Crystal & Space group & Method & Valence spin splitting [meV] \\
\hline
Li2CaI4 & R3 & ML-r2SCAN + SOC & 0.2 \\
Cs3SbBiS3 & R3c, #161 & ML-r2SCAN + SOC & 7.2 \\
Mg5Ge10Se6S4O5 & Cmc21, #36 & ML-r2SCAN + SOC & 1.0 \\
Ba4Bi2S (barium bismuth sulfide) & Cmce, #64 & ML-r2SCAN + SOC & 0.0 \\